# Neural-network predictions (not first-principles results)

orthorhombic CaCu3O4 (space group Cmmm, no. 65) / ML-hybrid DFT (HSE06) / lead of parallel spins over the best other order -84 meV per magnetic atom
orthorhombic KCu2I3 (space group Cmcm, no. 63) / ML-r2SCAN+rVV10 / estimated gap slope with log volume -1.19 eV